# A fitted model's guesses for real and hypothetical materials

ML-r2SCAN+rVV10 with HSE06 band edges run on I4/mmm NbPd3(001)/Fm-3m CrN(100) stack (remark: this method failed a lab check) finished: φBn = 0.34 eV
ML-r2SCAN+rVV10 with HSE06 band edges run on P6_3/mmc CrSb(0001)/I4_1/amd TaBO4(110) stack (remark: this method failed a lab check) finished: φBn = 0.92 eV
ML-r2SCAN run on Ru6Ag9KRb2 in No. 191, (11-20) face finished: surface formation energy = 0.68 J m⁻²
ML-LDA run on Zn3MgSc2 in No. 164 finished: bulk modulus K = 82 GPa